Estimated by a model fitted to DFT

Task: estimate the ML-estimated HSE06 result for B on the Hf sublattice next to substitutional Ba on the Hf site in monoclinic HfO2 (remark: shallow levels aren't counted).
Answer: transition level above valence band (0/-1) 0.9 eV

Q: What does estimated r2SCAN give for substitutional Cr on the C sublattice diffusing with a C vacancy in charge state +1 in 4H-SiC?
A: The activation energy for migration is 5.4 eV.